Estimates for ideal, clean interfaces

compound & functional & remark & interface separation energy [J m⁻²] \\
\hline
cubic Ag(111) on a cubic Fe3O4(110) substrate & estimated r2SCAN+rVV10 & - & 1.23 \\
cubic LaSe(100) on a hexagonal V2GaC(0001) substrate & estimated r2SCAN+rVV10 & - & 2.16 \\
tetragonal Ta2Si(211) on a trigonal Pr2O3(0001) substrate & estimated r2SCAN+rVV10 & this method failed a lab check: work of separation & 1.83 \\
trigonal Ti2O(0001) on a trigonal La2O2S(01-11) substrate & estimated r2SCAN+rVV10 & this method failed a lab check: work of separation & 1.85 \\
hexagonal LiO(10-12) on a tetragonal CdZnTe2(100) [zincblende (110)] substrate & estimated r2SCAN+rVV10 & - & 0.78 \\
Fd-3m YRh2(100) on Pm-3m LuMg(100) & estimated r2SCAN+rVV10 & - & 4.09 \\
hexagonal Sc2O2S(0001) on a hexagonal YSF(0001) substrate & estimated r2SCAN+rVV10 & - & 0.82 \\
P-6m2 WC(10-10) on Fm-3m Co2FeSi(111) & estimated r2SCAN+rVV10 & - & 5 \\
cubic TiW(110) [bcc (110)] on a cubic YRh2(111) substrate & estimated r2SCAN+rVV10 & - & 3.64 \\
tetragonal PdHg(110) on a cubic LiTl(111) substrate & estimated r2SCAN+rVV10 & - & 1.53 \\
I41/amd YPO4(110) on I41/amd ScVO4(110) & estimated r2SCAN+rVV10 & - & 1.55 \\
cubic Ta3Al2C(110) on a tetragonal Nb5Se4(110) substrate & estimated r2SCAN+rVV10 & - & 2.07 \\